Within ML-r²SCAN+rVV10 and HSE06, CsIn2AsSe2 in P21 is found to have an optical permittivity ε$_{opt}$ of 6.15.

Within ML-r2SCAN, cadmium diphosphate (Cd$_2$P$_2$O$_7$) in C2/c is found to have an optical permittivity ε$_{opt}$ of 2.98.

Within ML-HSE06, RbAgHfSe$_3$ in Cmcm is found to have an optical permittivity ε$_{opt}$ of 6.93.

Within ML-r2SCAN, K$_3$BeB$_3$C$_{13}$N$_{14}$ in R3m is found to have an optical permittivity ε$_{opt}$ of 2.16.

Within ML-r2SCAN, Hf$_7$SnO$_{16}$ in P-1 is found to have an optical permittivity ε$_{opt}$ of 4.47.

Within ML-r2SCAN, Sr3Cu2O4 in R-3m is found to have an optical permittivity ε$_{opt}$ of 4.04.

Within ML-r2SCAN, Ba$_3$Li$_2$SnSb$_2$As$_2$ in P3$_1$21 is found to have an ion-clamped dielectric constant (r²SCAN) of 10.2.

FeGeMoO6 in Pmmm was studied in ML-HSE06, where its optical permittivity ε$_{opt}$ equals 5.88.

Within ML-HSE06, Mn(PSe$_4$)F in P-1 is found to have an optical permittivity ε$_{opt}$ of 6.40.

Within ML-r2SCAN, Ba$_2$H$_3$F in Pmc2$_1$ is found to have an ion-clamped dielectric constant (r²SCAN) of 3.37.

Within ML-r²SCAN and r²SCAN+rVV10, CsLuS$_2$ in R-3m is found to have an optical permittivity ε$_{opt}$ of 4.73.

V$_2$OCl$_5$ in P1 was studied in ML-HSE06, where its optical permittivity ε$_{opt}$ equals 3.74.

Within ML-HSE06, Mg$_2$CdTeO$_6$ in R3 is found to have an optical permittivity ε$_{opt}$ of 3.49.

Within ML-r²SCAN+U and HSE06, BaYb$_2$NiO$_5$ in Immm is found to have an optical permittivity ε$_{opt}$ of 4.18.

Within ML-r2SCAN, Ho2Zn(SO4)2(IrO3)2 in P-1 is found to have an optical permittivity ε$_{opt}$ of 4.14.

Sr$_2$TaN$_3$ in R3m was studied in ML-HSE06, where its optical permittivity ε$_{opt}$ equals 4.74.